Machine-learning estimates, not calculations

Pm-3m MgAg(110) on C2/c SrGa4O7(001)
functional: ML-predicted r2SCAN+rVV10
remark: this method failed a lab check: work of separation
separation work: 1.71 J/m^2

CrO2(110) (P4_2/mnm) deposited on CaCd2P2(10-11) (P-3m1)
functional: ML-predicted r2SCAN+rVV10
remark: this method failed a lab check: work of separation
separation work: 1.07 J/m^2

spinel-structured ZnGa2O4(001) with a Sr(001) overlayer
functional: ML-predicted r2SCAN+rVV10
remark: this method failed a lab check: a work of adhesion's change between two substrates
ideal work of separation (W_sep): 1.69 J/m^2

HfMo2(110) (Fd-3m) deposited on Ir2Si(010) (Pnma)
functional: ML-predicted r2SCAN+rVV10
separation work: 5.45 J/m^2

Pm-3m NdHg(110) on Fm-3m Ag(111)
functional: ML-predicted r2SCAN+rVV10
separation work: 1.85 J/m^2

Fm-3m K2Pt(111) on Pm-3m TlCl(110)
functional: ML-predicted r2SCAN+rVV10
separation work: 0.55 J/m^2

fluorite-structured CoSi2(110) with a Re(0001) overlayer
functional: ML-predicted r2SCAN+rVV10
remark: this method has passed no lab check, and failed one on pairs that react
ideal work of separation (W_sep): 4.59 J/m^2

MoC(10-10) (P-6m2) deposited on Cu3Ge(100) (Pmmn)
functional: ML-predicted r2SCAN+rVV10
separation work: 2.89 J/m^2